AlTi4N3 (0001)/NdZn (111) interface | ML-r²SCAN+rVV10 (remark: this method failed a lab check) | work of separation: 3.21 J/m²
H4PbN2F2 (P3112) | ML-r²SCAN and r²SCAN+rVV10 | static permittivity: 8.9
a-Ge36Si33Se31 | ML-r²SCAN+rVV10 (remark: a learned potential made the glass) | Young's modulus: 59 GPa
Zn(AsH3)CO3 (Pna2_1), Li_Zn | ML-r²SCAN+rVV10 with HSE06 band edges (remark: further charges may be stable) | transition level above valence band (0/-1): 2.00 eV
Sc2AuZn (Fm-3m) | ML-r2SCAN meta-GGA | bulk modulus: 100 GPa
IrO4Pt (R-3m), S_O | ML-DD-RSH-CAM (remark: further charges may be stable) | transition level above valence band (+1/0): 0.44 eV
(101)-oriented Cu11Pd2PtSr8 surface (I4/mmm) | ML-r2SCAN meta-GGA | surface energy: 0.67 J/m2
BeAl2O4 (P4122), (110) surface | ML-r2SCAN meta-GGA | ionization energy: 6.67 eV
O8PdTi4 (P-1), neutral V_Pd, Pd-rich | ML-r²SCAN+U | defect formation energy: 0.00 eV
LaY3Sb4 (Pc) | ML-r2SCAN meta-GGA | phonon-limited resistivity at 300 K: 36.7 μΩ cm
Sc6As5S (C2/m) | ML-r2SCAN meta-GGA | phonon-limited resistivity at 300 K: 16.7 μΩ cm
(001)-oriented GeNiRu surface (P4/nmm) | ML-r²SCAN+rVV10 | surface energy: 2.02 J/m2
(210)-oriented ordered SrTi0.5Hf0.5O3 surface (Fm-3m) | ML-r2SCAN meta-GGA | surface energy: 1.42 J/m2
Y3Os on amorphous HfSiO4 | ML-r2SCAN meta-GGA (remark: a learned potential made the glass) | unrelaxed work of separation: 2.64 J/m²
silver cobalt oxide (0001)/cubic germanium telluride (111) junction | ML-r²SCAN+rVV10 with HSE06 band edges | valence offset (film less substrate): -1.34 eV
(111)-oriented AuCaIn3Pd2 surface (Pm-3m) | ML-r2SCAN meta-GGA | work function: 3.78 eV